# Properties predicted by machine learning for possibly hypothetical materials (not calculations)

Calculations on AlGaAs₂ with an amorphous Al₀.₇Zr₀.₃O₁.₆₅ overlayer with ML-r²SCAN with hybrid band edges (remark: a learned potential made the glass; this method failed a lab check) yield a conduction band discontinuity (insulator relative to the semiconductor) of 1.38 eV.
Calculations on InGaAs₂ with an amorphous La₀.₇Ta₀.₃O₁.₈ overlayer with ML-r²SCAN with hybrid band edges (remark: a learned potential made the glass; this method failed a lab check) yield a conduction band discontinuity (insulator relative to the semiconductor) of 2.86 eV.
Calculations on 4H-SiC with an amorphous B₀.₉Zn₀.₁O₁.₄₅ overlayer with ML-r²SCAN with hybrid band edges (remark: a learned potential made the glass; this method failed a lab check) yield a conduction band discontinuity (insulator relative to the semiconductor) of 2.88 eV.
Calculations on Si₃Ge with an amorphous Ge₀.₇Ta₀.₃O₁.₄₅ overlayer with ML-r²SCAN with hybrid band edges (remark: a learned potential made the glass; this method failed a lab check) yield a conduction band discontinuity (insulator relative to the semiconductor) of 1.15 eV.
With ML-r²SCAN with hybrid band edges, we obtain for GaP with an amorphous Hf₀.₇Ga₀.₃O₁.₅₉N₀.₁₈ overlayer (remark: a learned potential made the glass; this method failed a lab check) a conduction band discontinuity (insulator relative to the semiconductor) of 1.11 eV.
Calculations on Si₃Ge with an amorphous Al₀.₅Si₀.₅O₁.₂₇N₀.₃₂ overlayer with ML-r²SCAN with hybrid band edges (remark: a learned potential made the glass; this method failed a lab check) yield a conduction band discontinuity (insulator relative to the semiconductor) of 2.28 eV.
Calculations on GaSb with an amorphous Ga₂Zr₂O₇ overlayer with ML-r²SCAN with hybrid band edges (remark: a learned potential made the glass; this method failed a lab check) yield a conduction band discontinuity (insulator relative to the semiconductor) of 1.44 eV.
Calculations on 4H-SiC with an amorphous Ti₀.₆Sc₀.₄O₁.₃₁N₀.₃₃ overlayer with ML-r²SCAN with hybrid band edges (remark: a learned potential made the glass; this method failed a lab check) yield a conduction band discontinuity (insulator relative to the semiconductor) of -0.64 eV.
With ML-r²SCAN with hybrid band edges, we obtain for amorphous P0.6Si0.4O1.24N0.31 on 4H-SiC (remark: a learned potential made the glass; this method failed a lab check) a conduction band discontinuity (insulator relative to the semiconductor) of 3.74 eV.
Calculations on GaN with an amorphous Sn₀.₈Si₀.₂O₁.₂ overlayer with ML-r²SCAN with hybrid band edges (remark: a learned potential made the glass; this method failed a lab check) yield a conduction band discontinuity (insulator relative to the semiconductor) of 0.19 eV.
With ML-r²SCAN with hybrid band edges, we obtain for GaN with an amorphous Sc₀.₈Y₀.₂O₁.₅ overlayer (remark: a learned potential made the glass; this method failed a lab check) a conduction band discontinuity (insulator relative to the semiconductor) of 1.63 eV.
With ML-r²SCAN with hybrid band edges, we obtain for 4H-SiC with an amorphous Si₀.₆Nb₀.₄O₂.₂ overlayer (remark: a learned potential made the glass; this method failed a lab check) a conduction band discontinuity (insulator relative to the semiconductor) of 0.69 eV.